Machine-learning estimates, not calculations

ScGe₂(010) on VTc(110) by estimated r²SCAN+rVV10 => work of separation 4.07 J/m²
In(001) on TiAl(110) by estimated r²SCAN+rVV10 => work of separation 2 J/m²
BeSiN₂(010) on IrF₃(10-11) by estimated r²SCAN+rVV10 => work of separation 2.18 J/m²